Provenance: each value below was estimated by a machine-learned model emulating the named method, and none was calculated or measured. Some random noise has been added.

With the ML-predicted r2SCAN functional, the separation energy per unit area (after relaxation, impurity kept on the side that minimizes the energy) for the Pd(001)-on-O-ended delafossite-type PtCoO2(0001) interface carrying 9.7e14 N atoms per square centimetre (remark: not checked against measurements) works out to 0.4 J/m2.
With ML-predicted r2SCAN, the dopant segregation energy (positive if the dopant prefers the semiconductor interior to every interface site) for an extra H atom between lattice sites at the interface between RuO2 (rutile type) and Si(001) (remark: an idealized interface) is -1.5 eV.
The ML-predicted HSE06 prediction for the association energy (energy released on pairing, with all species neutral) of Pd occupying one B site immediately neighbouring the O_i defect in cubic BN is 1.8 eV.
Density functional theory with ML-predicted HSE06 puts the binding energy (drop in energy from two distant neutral defects to one neutral pair) for interstitial vanadium and one Zn atom in an interstitial position side by side in Ge (Fd-3m) at about 1.3 eV.
The ML-predicted HSE06 functional places the pair binding strength (energy by which the neutral pair lies below its separate neutral constituents) for a single Zn interstitial as a nearest neighbour of the C_Ge substitutional defect in germanium at 0.5 eV.
As for rutile-type MgF2(101) coated with Be(0001), with 0.50 ML of Cr at the boundary (remark: not checked against measurements), the relaxed separation work (lower of the values for leaving the impurity on the film or on the substrate) with ML-predicted r2SCAN comes out at about 0.6 J/m2.
Checked the ML-predicted r2SCAN minimum segregation energy (interface minus semiconductor interior, at the most favourable site) for Sb on Si(111) with the Cl_i defect at the interface (remark: an idealized interface) and got -4.5 eV.
Property: pairwise binding energy; system: a substitutional H atom and Sr substituting for C in adjacent positions in the C lattice (remark: all defects neutral); ML-predicted HSE06 value: about 7.54 eV.
For In(101) on HfO2(001) (tetragonal zirconia structure) with Mn at an areal density of 9.3 nm^-2 where the two meet (remark: this method failed a lab check: a work of adhesion's change between two substrates), the relaxed interfacial work of separation at the ML-predicted r2SCAN+rVV10 level of theory is 0.88 J/m².
